Rough figures, taken from calculations and perturbed at random

Compound & Symmetry & Case & Functional & Remark & Result \\
\hline
bixbyite In2O3 & - & Hf on the In sublattice next to a single O interstitial & approximate HSE06 & - & ε(+2/+1) referenced to the valence band edge 0.4 eV \\
HfO2 & Pca21 & La_Hf-Y_Hf pair & approximate HSE06 & the host may rearrange around La_Hf–Y_Hf(+1) & ε(+1/0) − E_V 0.59 eV \\